Machine-learning estimates, not calculations

According to ML-HSE06, the nearest-neighbour configuration of Cr at an interstitial site and the Ti-on-Si substitution in 4H-SiC (remark: shallow levels aren't counted) has a transition level above valence band (0/-1) of 2.98 eV. At the ML-predicted HSE06 level, Al on Hf's site next to Sn on Hf's site in polar orthorhombic HfO2 (remark: shallow levels aren't counted) shows a charge transition level (+2/+1) below the conduction band minimum of 5.7 eV. At the ML-HSE06 level, F on O's site next to interstitial Cu in alpha-Al2O3 shows an association energy for F_O(+1) + Cu_i(-1) → F_O–Cu_i(0) of 1.78 eV. According to ML-predicted r2SCAN, Fe migration by the vacancy mechanism in ZnO [P63mc] (wurtzite, on Zn's site, paired with a vacancy of Zn, charge -2) has an energy barrier for diffusion (excluding formation) of 1.07 eV. At the estimated HSE06 level, a S_O substitution paired with Te replacing an O atom in α-quartz SiO2 (remark: shallow levels aren't counted) shows a ε(+2/+1) − E_V of 1.78 eV. According to ML-estimated HSE06, the 1NN complex of one Mg atom in place of a host Zr atom with the S_O substitutional defect in monoclinic ZrO2 (remark: shallow levels aren't counted) has a 0/-2 charge-state transition energy above the VBM of 2.53 eV. At the surrogate HSE06 level, the Se_N-V_Ga complex in wurtzite GaN shows a fixed-charge binding energy (q = -1) of 2.91 eV. According to ML-predicted HSE06, a missing nitrogen atom paired with a lithium interstitial in wurtzite AlN [P63mc] has a reaction energy gain for v_N(0) + Li_i(+1) → v_N–Li_i(+1) of 0.89 eV. According to estimated HSE06, the As_Ga-Ti_Ga pair in zinc-blende GaAs has a complex binding energy, As_Ga(+1) + Ti_Ga(+1) → As_Ga–Ti_Ga(+2) of -0.11 eV. According to ML-HSE06, the nearest-neighbour pair of Cu substituting for Ga and a single Ga vacancy in β-Ga2O3 [C2/m] has a charge-neutral pair binding energy of 1.02 eV. According to ML-predicted HSE06, the Be_Zr-N_O complex in Hf0.5Zr0.5O2 in hafnia's polar orthorhombic form, with Hf and Zr in alternate (001) planes has a pair binding energy at total charge +3 of 4.66 eV. According to ML-HSE06, Ag in place of one Sn atom next to Ta at a Sn site in rutile SnO2 has a complex binding energy, Ag_Sn(-1) + Ta_Sn(+1) → Ag_Sn–Ta_Sn(0) of 0.99 eV. According to estimated HSE06, C on O's site next to S on O's site in rhombohedral LaAlO3 has a defect-pair binding energy for C_O(-2) + S_O(0) → C_O–S_O(-2) of 0.34 eV. At the surrogate HSE06 level, the nearest-neighbour configuration of the Na_W substitutional defect and substitutional O on the Se site in bulk 2H-WSe2 (remark: shallow levels aren't counted) shows an energy of the -1/-2 transition above the valence band top of 0.81 eV. According to ML-estimated HSE06, an extra, interstitial Li atom beside B at an In site in InGaZnO4 [P2/m] (an ordered alloy) has a binding energy (positive if they attract) (between neutral defects) of 0.59 eV. According to ML-estimated HSE06, the nearest-neighbour pair of an interstitial Co atom and B on the N sublattice in h-BN (remark: shallow levels aren't counted) has a transition level above valence band (0/-1) of 4.09 eV. At the estimated HSE06 level, a single Ni interstitial in the first coordination shell of C occupying one Y site in bixbyite Y2O3 (remark: shallow levels aren't counted) shows a transition level above valence band (-4/-5) of 5.43 eV. According to ML-predicted HSE06, P on O's site next to a vacancy of In in bixbyite In2O3 has a neutral complex dissociation energy of 5.34 eV. According to ML-estimated HSE06, the O vacancy and a vacancy on the Si sublattice side by side in hafnon (HfSiO4) has a pair binding energy at total charge +1 of 3.91 eV. At the ML-estimated r2SCAN level, Ru substituting C and migrating via a C vacancy [-2] in C [Fd-3m] (diamond-cubic) shows a migration energy of 7.55 eV. At the ML-HSE06 level, a single Cl atom replacing O as a nearest neighbour of the Se-on-O substitution in rutile GeO2 [P42/mnm] shows a binding energy of the complex formed via Cl_O(+1) + Se_O(0) → Cl_O–Se_O(+1) of 0.2 eV.